Within ML-r²SCAN, tetragonal AlPb2 (I4/mcm) is found to have a highest plasma frequency of 7.70 eV.
Within ML-r²SCAN, orthorhombic DyTi2Al2 (Cmcm) is found to have a highest plasma frequency of 2.79 eV.
orthorhombic Ag6Cd5Al (Immm) was studied in ML-r²SCAN, where its highest plasma frequency equals 8.20 eV.
Within ML-r²SCAN, orthorhombic Mg8CuAu2 (Immm) is found to have a highest plasma frequency of 6.46 eV.